Values estimated by a neural network for materials that may not exist (not calculations):

crystal  functional  ideal work of separation (unrelaxed) [J m⁻²]
NiTe2–1L Bi2Se3 interface  ML-r2SCAN+rVV10  0.29
monolayer GaTe on TiC(100)  ML-r2SCAN+rVV10  0.36
TiSe2–1L MoSi2N4 interface  ML-r2SCAN+rVV10  0.29
monolayer PdSe2 on Ag(111)  ML-r2SCAN+rVV10  0.99
monolayer GeSe on ZrC(100)  ML-r2SCAN+rVV10  1.03
Cu3Au(111)–1L WS2 interface  ML-r2SCAN+rVV10  0.71
Cu(111)–1L α-In2Se3 (tetrahedral In down) interface  ML-r2SCAN+rVV10  0.70
Mg(0001)–1L ZrSe2 interface  ML-r2SCAN+rVV10  0.76
TaC(100)–1L BiOI interface  ML-r2SCAN+rVV10  0.48
NiSi2(111)–1L MoTe2 interface  ML-r2SCAN+rVV10  0.44
monolayer WSi2N4 on Rh(100)  ML-r2SCAN+rVV10  0.60
Pt(110)–1L WSe2 interface  ML-r2SCAN+rVV10  1.38
ZrSiSe–1L WSi2N4 interface  ML-r2SCAN+rVV10  0.31
monolayer antimonene on Pb(111)  ML-r2SCAN+rVV10  0.42
monolayer WS2 on Ni(111)  ML-r2SCAN+rVV10  1.23
Al(111)–1L SnSe2 interface  ML-r2SCAN+rVV10  4.88
TiN(100)–1L GaTe interface  ML-r2SCAN+rVV10  0.53
Zr(0001)–1L BiOI interface  ML-r2SCAN+rVV10  1.17
CoSi2(110)–1L BiOI interface  ML-r2SCAN+rVV10  0.32
W(110)–1L MoS2 interface  ML-r2SCAN+rVV10  1.91
Sn(101)–1L PtS2 interface  ML-r2SCAN+rVV10  0.48
Td-WTe2–1L BiOBr interface  ML-r2SCAN+rVV10  0.21
HfTe2–1L SnSe2 interface  ML-r2SCAN+rVV10  0.22
Mg(0001)–1L ZrSe3 interface  ML-r2SCAN+rVV10  1.63